Machine-learning estimates, not calculations

Task: estimate the ML-predicted r2SCAN+rVV10 result for a SrBiO3 (10-1)/BiSe2 (100) junction.
Answer: ideal work of separation (W_sep) 0.98 J/m2